Estimates, from a fitted model

# ML-estimated static dielectric constant; ML-estimated Debye temperature [K]
CdNdS3: 19, 255
SrI2·2H2O: 7.8, 187
Cs2TeO3: 7.4, 151
Mg9P6N4O30: 6.2, 545
Rb2Li2IrO4: 10, 263
PbMo0.45W0.55O4: 27, 232
Rb2PdO2: 10, 272
NbTi4DyLi6O15: 24, 573
EuZnSbO: 18, 220
WTm2HgO7: 21, 332
Ba0.48Eu0.52TiO3: 170, 479
Ta3EuSr3O12: 29, 412
NiCuF4: 5.1, 409
KLaSb2O7 (Pmc21): 15, 430
BiMnS5As: 23, 213
Ca6Zn3Ge7Bi2O26: 18, 341
PdSe2O8 (C2/m, No. 12): 7.0, 291
Be3NdTa3S12: 18, 290
CaZn0.92Al0.1584Ce0.0016Si1.92O6: 9, 584
Mn0.37Fe0.63Al2O4: 10, 698
Ti0.235Mn0.015Zr0.25Hf0.25Sn0.25O2: 27, 488
PbSiSO6: 22, 360
CuTeMoO6: 14, 310
Ce0.1Pr1.9MnNiO6: 19, 422